{"compound": "ZnBiGaS4", "space_group": "I-4", "method": "ML-r2SCAN+rVV10", "electron effective mass me* along the c direction [m_0]": 1.23}
{"compound": "NaKAgP", "space_group": "P21/m", "method": "ML-r²SCAN", "r2SCAN-calculated gap in the absence of spin-orbit effects [eV]": 1.17}
{"compound": "MoCr5", "space_group": "Cmmm", "method": "ML-r²SCAN", "interband contribution to ε2 at 1.25 eV": 19.6}
{"compound": "Ba3SrAu2", "space_group": "P4mm", "method": "ML-r2SCAN+rVV10", "net magnetization [μB/atom]": 0.010}